According to ML-r²SCAN+rVV10 with HSE06 band edges, a monoclinic Nb<sub>2</sub>Se(100) contact on cubic AlSb(110) (remark: this method failed a lab check) has a φ<sub>Bn</sub> of 0.99 eV.

At the ML-r²SCAN+rVV10 with HSE06 band edges level, a hexagonal Re(0001) contact on rhombohedral ZnSnF<sub>6</sub>(01-12) (remark: this method failed a lab check) shows a φ<sub>Bn</sub> of 0.76 eV.

According to ML-r²SCAN+rVV10 with HSE06 band edges, a cubic HfC(100) contact on trigonal MgAl<sub>2</sub>C<sub>2</sub>(0001) (remark: this method failed a lab check) has a φ<sub>Bn</sub> of 2.00 eV.

At the ML-r²SCAN+rVV10 with HSE06 band edges level, a cubic LiTl(100) contact on tetragonal FeF<sub>2</sub>(101) (remark: this method failed a lab check) shows a φ<sub>Bn</sub> of 1.58 eV.

According to ML-r²SCAN+rVV10 with HSE06 band edges, a tetragonal YSi<sub>2</sub>(001) contact on cubic BeSe(100) (remark: this method failed a lab check) has a φ<sub>Bn</sub> of 1.92 eV.

At the ML-r²SCAN+rVV10 with HSE06 band edges level, Fm-3m TiN(100) on R-3c InF3(0001) (remark: this method failed a lab check) shows a φ<sub>Bn</sub> of 0.26 eV.

According to ML-r²SCAN+rVV10 with HSE06 band edges, a monoclinic CuAl(001) contact on cubic ZnCr<sub>2</sub>O<sub>4</sub>(100) (remark: this method failed a lab check) has a φ<sub>Bn</sub> of 2.04 eV.

According to ML-r²SCAN+rVV10 with HSE06 band edges, a W(110) (Im-3m) contact on rhombohedral BiAlO<sub>3</sub>(11-20) (remark: this method failed a lab check) has a φ<sub>Bn</sub> of 0.91 eV.

According to ML-r²SCAN+rVV10 with HSE06 band edges, a cubic Ag(100) contact on monoclinic ZrMo<sub>2</sub>O<sub>8</sub>(20-1) (remark: this method failed a lab check) has a φ<sub>Bn</sub> of 0.31 eV.

At the ML-r²SCAN+rVV10 with HSE06 band edges level, an orthorhombic PtSi(011) contact on tetragonal Cu<sub>2</sub>ZnSnSe<sub>4</sub>(100) (remark: this method failed a lab check) shows a φ<sub>Bn</sub> of 0.22 eV.

At the ML-r²SCAN+rVV10 with HSE06 band edges level, a hexagonal RhTe(10-11) contact on orthorhombic YF<sub>3</sub>(010) (remark: this method failed a lab check) shows a φ<sub>Bn</sub> of 4.20 eV.

According to ML-r²SCAN+rVV10 with HSE06 band edges, Fm-3m Ag(111) on R-3c MgCO3(10-14) (remark: this method failed a lab check) has a φ<sub>Bn</sub> of 2.53 eV.

According to ML-r²SCAN+rVV10 with HSE06 band edges, a hexagonal C(0001) contact on cubic PbPo(110) (remark: this method failed a lab check) has a φ<sub>Bn</sub> of -0.02 eV.

At the ML-r²SCAN+rVV10 with HSE06 band edges level, an orthorhombic AuSn<sub>4</sub>(001) contact on rhombohedral Sr<sub>3</sub>P<sub>2</sub>O<sub>8</sub>(0001) (remark: this method failed a lab check) shows a φ<sub>Bn</sub> of 4.70 eV.

At the ML-r²SCAN+rVV10 with HSE06 band edges level, a hexagonal TaB<sub>2</sub>(10-12) contact on rhombohedral Zn<sub>2</sub>SiO<sub>4</sub>(11-20) (remark: this method failed a lab check) shows a φ<sub>Bn</sub> of 1.38 eV.

At the ML-r²SCAN+rVV10 with HSE06 band edges level, a cubic HoRh(110) contact on tetragonal SnO<sub>2</sub>(110) (remark: this method failed a lab check; 4f levels left out) shows a φ<sub>Bn</sub> of -0.54 eV.

According to ML-r²SCAN+rVV10 with HSE06 band edges, a monoclinic CuAl(001) contact on orthorhombic LaRhO<sub>3</sub>(110) (remark: this method failed a lab check) has a φ<sub>Bn</sub> of 0.67 eV.

At the ML-r²SCAN+rVV10 with HSE06 band edges level, Fm-3m ScSe(100) on Fm-3m Rb2SnCl6(110) (remark: this method failed a lab check) shows a φ<sub>Bn</sub> of 0.04 eV.

At the ML-r²SCAN+rVV10 with HSE06 band edges level, a TiSi<sub>2</sub>(021) (Cmcm) contact on orthorhombic Ag<sub>2</sub>SeO<sub>4</sub>(001) (remark: this method failed a lab check) shows a φ<sub>Bn</sub> of 0.16 eV.

At the ML-r²SCAN+rVV10 with HSE06 band edges level, Im-3m W(110) on Pnma LaYO3(001) (remark: this method failed a lab check) shows a φ<sub>Bn</sub> of 2.34 eV.

At the ML-r²SCAN+rVV10 with HSE06 band edges level, I-43d Cu15Si4(100) on R-3m Bi2Se3(0001) (remark: this method failed a lab check) shows a φ<sub>Bn</sub> of -0.78 eV.

At the ML-r²SCAN+rVV10 with HSE06 band edges level, a hexagonal Ta<sub>4</sub>AlC<sub>3</sub>(0001) contact on cubic InSb(110) (remark: this method failed a lab check) shows a φ<sub>Bn</sub> of -0.36 eV.

According to ML-r²SCAN+rVV10 with HSE06 band edges, a cubic TiW(100) [bcc (100)] contact on tetragonal LaOF(101) (remark: this method failed a lab check) has a φ<sub>Bn</sub> of 2.15 eV.

According to ML-r²SCAN+rVV10 with HSE06 band edges, Pnma SrRuO3(010) on Pbcn MgTe2O5(110) (remark: this method failed a lab check) has a φ<sub>Bn</sub> of 2.00 eV.

At the ML-r²SCAN+rVV10 with HSE06 band edges level, Pnma NiSi(001) on R-3m RbLuSe2(10-14) (remark: this method failed a lab check) shows a φ<sub>Bn</sub> of 0.99 eV.

According to ML-r²SCAN+rVV10 with HSE06 band edges, a tetragonal In(001) contact on orthorhombic SrZrO<sub>3</sub>(010) (remark: this method failed a lab check) has a φ<sub>Bn</sub> of 1.45 eV.

At the ML-r²SCAN+rVV10 with HSE06 band edges level, a cubic Ir<sub>3</sub>Ge<sub>7</sub>(110) contact on tetragonal MgF<sub>2</sub>(110) (remark: this method failed a lab check) shows a φ<sub>Bn</sub> of 2.75 eV.

At the ML-r²SCAN+rVV10 with HSE06 band edges level, a cubic TaIr<sub>3</sub>(100) contact on orthorhombic Sr<sub>2</sub>Ta<sub>2</sub>O<sub>7</sub>(010) (remark: this method failed a lab check) shows a φ<sub>Bn</sub> of -0.05 eV.

At the ML-r²SCAN+rVV10 with HSE06 band edges level, a cubic NbN(100) contact on orthorhombic Ca<sub>2</sub>Sn(100) (remark: this method failed a lab check) shows a φ<sub>Bn</sub> of 0.41 eV.

At the ML-r²SCAN+rVV10 with HSE06 band edges level, a hexagonal TaB<sub>2</sub>(10-12) contact on cubic ThNiSn(110) (remark: this method failed a lab check) shows a φ<sub>Bn</sub> of -0.09 eV.

According to ML-r²SCAN+rVV10 with HSE06 band edges, a cubic Ta(110) contact on hexagonal ScAl<sub>3</sub>C<sub>3</sub>(0001) (remark: this method failed a lab check) has a φ<sub>Bn</sub> of 0.41 eV.

At the ML-r²SCAN+rVV10 with HSE06 band edges level, a cubic NiAl(110) contact on cubic LiI(100), fit 2 (remark: this method failed a lab check) shows a φ<sub>Bn</sub> of 3.14 eV.